Crystal, Space group, Case, Functional, Remark, (0/−1) CTL above the VBM [eV]
SrZnPF, No. 129, Ge at the P position, ML-r²SCAN with HSE06 band edges, further charges may be stable, 0.61